1. amorphous Ga<sub>6</sub>As<sub>7</sub>S<sub>87</sub>: an ML model of a learned potential mass density ρ<sub>m</sub> 2.27 g cm⁻³
2. amorphous S<sub>21</sub>Si<sub>12</sub>Se<sub>37</sub>Te<sub>30</sub>: an ML model of a learned potential mass density ρ<sub>m</sub> 3.99 g cm⁻³
3. amorphous Se<sub>27</sub>Ge<sub>18</sub>S<sub>55</sub>: an ML model of a learned potential mass density ρ<sub>m</sub> 2.79 g cm⁻³
4. amorphous Al<sub>13</sub>Ga<sub>6</sub>S<sub>81</sub>: an ML model of a learned potential mass density ρ<sub>m</sub> 2.17 g cm⁻³